{"compound": "GaLiS2", "space_group": "I-42d, tetragonal", "system": "neutral V_Ga, gallium-rich environment", "method": "ML-DFT-r2SCAN", "defect formation enthalpy ΔH_f [eV]": 5.53}
{"compound": "NbAlBa4O8", "space_group": "P3, trigonal", "system": "neutral V_Nb, niobium-rich environment", "method": "ML-DFT-r2SCAN", "defect formation enthalpy ΔH_f [eV]": 14.03}
{"compound": "ScBa3N3", "space_group": "P63/m, hexagonal", "system": "neutral V_Sc, scandium-rich environment", "method": "ML-DFT-r2SCAN", "defect formation enthalpy ΔH_f [eV]": 6.60}
{"compound": "SbSn2In", "space_group": "Fm-3m, cubic", "system": "neutral V_Sb, antimony-rich environment", "method": "ML-DFT-r2SCAN", "defect formation enthalpy ΔH_f [eV]": 0.96}
{"compound": "Pt3Al", "space_group": "I4/mcm", "system": "neutral Al vacancy, Al-rich", "method": "ML-DFT-r2SCAN", "defect formation enthalpy ΔH_f [eV]": 3.83}
{"compound": "C13H10N2O", "space_group": "P21", "system": "neutral O vacancy, O-rich", "method": "ML-DFT-r2SCAN", "defect formation enthalpy ΔH_f [eV]": 3.13}
{"compound": "Mg5Ge6Sb4O24", "space_group": "P2/m", "system": "neutral O vacancy, O-rich", "method": "ML-DFT-r2SCAN", "defect formation enthalpy ΔH_f [eV]": 2.87}
{"compound": "Zr5AlN6", "space_group": "C2/m, monoclinic", "system": "neutral V_N, nitrogen-rich environment", "method": "ML-DFT-r2SCAN", "defect formation enthalpy ΔH_f [eV]": 3.34}
{"compound": "Bi12Rh4La", "space_group": "Im-3, cubic", "system": "neutral V_Rh, rhodium-rich environment", "method": "ML-r2SCAN+rVV10", "defect formation enthalpy ΔH_f [eV]": 1.36}
{"compound": "InFe6Sc12", "space_group": "Im-3, cubic", "system": "neutral V_Sc, scandium-rich environment", "method": "ML-DFT-PBEsol", "defect formation enthalpy ΔH_f [eV]": 1.93}
{"compound": "LaTe", "space_group": "Fm-3m, cubic", "system": "neutral V_Te, tellurium-rich environment", "method": "ML-r2SCAN+rVV10", "defect formation enthalpy ΔH_f [eV]": 4.52}
{"compound": "Cu6Ba11O3", "space_group": "I4/mcm, tetragonal", "system": "neutral V_Cu, copper-rich environment", "method": "ML-DFT-r2SCAN", "defect formation enthalpy ΔH_f [eV]": 0.16}
{"compound": "Ca8BaCd3As4Se6", "space_group": "Pm", "system": "neutral Se vacancy, Se-rich", "method": "ML-r2SCAN+rVV10", "defect formation enthalpy ΔH_f [eV]": 5.12}
{"compound": "YCr2Ir3C2", "space_group": "Fm-3m", "system": "neutral C vacancy, C-rich", "method": "ML-DFT-r2SCAN", "defect formation enthalpy ΔH_f [eV]": 0.12}
{"compound": "Ca2Ta2O7", "space_group": "Fd-3m", "system": "neutral O vacancy, O-rich", "method": "ML-DFT-r2SCAN", "defect formation enthalpy ΔH_f [eV]": 6.19}
{"compound": "Co3Ni2", "space_group": "Cm, monoclinic", "system": "neutral V_Ni, nickel-rich environment", "method": "ML-DFT-r2SCAN", "defect formation enthalpy ΔH_f [eV]": 1.62}
{"compound": "Ga6NbLa", "space_group": "P-6m2, hexagonal", "system": "neutral V_Nb, niobium-rich environment", "method": "ML-DFT-r2SCAN", "defect formation enthalpy ΔH_f [eV]": 1.89}
{"compound": "Sn5CoCa2", "space_group": "I-42d, tetragonal", "system": "neutral V_Ca, calcium-rich environment", "method": "ML-DFT-r2SCAN", "defect formation enthalpy ΔH_f [eV]": 2.20}
{"compound": "PaNiAg4", "space_group": "F-43m", "system": "neutral Ag vacancy, Ag-rich", "method": "ML-DFT-r2SCAN", "defect formation enthalpy ΔH_f [eV]": 0.63}
{"compound": "Ca6Sn2Te", "space_group": "Fm-3m", "system": "neutral Ca vacancy, Ca-rich", "method": "ML-DFT-r2SCAN", "defect formation enthalpy ΔH_f [eV]": 0.83}
{"compound": "Ga2Ca3Ge3O12", "space_group": "Ia-3d, cubic", "system": "neutral V_O, oxygen-rich environment", "method": "ML-DFT-r2SCAN", "defect formation enthalpy ΔH_f [eV]": 4.31}
{"compound": "In3Pb3O10", "space_group": "P-3m1, trigonal", "system": "neutral V_O, oxygen-rich environment", "method": "ML-DFT-r2SCAN", "defect formation enthalpy ΔH_f [eV]": 0.39}
{"compound": "Li4P2O7", "space_group": "P21/c, monoclinic", "system": "neutral V_O, oxygen-rich environment", "method": "ML-DFT-r2SCAN", "defect formation enthalpy ΔH_f [eV]": 4.97}
{"compound": "Zr2MnRuO6", "space_group": "P4/mmm", "system": "neutral O vacancy, O-rich", "method": "ML-DFT-r2SCAN", "defect formation enthalpy ΔH_f [eV]": 4.31}